Estimates, from a fitted model

Table. ML-estimated lattice constant c [angstroms].
R-3 MoN3 = 7.57
R-3m Sr3As1.6Nb0.4O8 = 13.78
P321 K2Ga2Al2O7 = 10.31
P63/mmc HfMn1.4Al0.6 = 7.03
P4/mbm Nd2Ag2Tl = 3.767
P6/mmm SmNi4Sn = 5.03